Estimates for ideal, clean interfaces

Q: What does estimated r²SCAN+rVV10 give for TiRe(100) deposited on BaGeF6(11-20) (remark: this method failed a lab check: work of separation)?
A: The interfacial work of separation is 0.9 J/m2.

Q: What does estimated r²SCAN+rVV10 give for P63/mmc Mg(0001) on I41/a BaWO4(112) (remark: this method failed a lab check: work of separation)?
A: The interfacial work of separation is 0.5 J/m2.

Task: estimate the estimated r²SCAN+rVV10 result for Au(111) on BaO(110) (rock salt structure) (remark: this method failed a lab check: a work of adhesion's change between two substrates).
Answer: interfacial work of separation 0.9 J/m2

Task: estimate the estimated r²SCAN+rVV10 result for BaSnO3(110) deposited on SrBiO3(010).
Answer: interfacial work of separation 2.4 J/m2

Task: estimate the estimated r²SCAN+rVV10 result for Fm-3m Fe3Si(110) on Pm-3m TbMg(110).
Answer: interfacial work of separation 2.8 J/m2

Task: estimate the estimated r²SCAN+rVV10 result for AuZn(100) deposited on PrMg2(100).
Answer: interfacial work of separation 2.8 J/m2

Task: estimate the estimated r²SCAN+rVV10 result for Os(10-11) deposited on trigonal SiO2(01-11) (remark: this method failed a lab check: work of separation).
Answer: interfacial work of separation 1.9 J/m2

Task: estimate the estimated r²SCAN+rVV10 result for Ru(0001) deposited on Ni2Ge(100).
Answer: interfacial work of separation 3.6 J/m2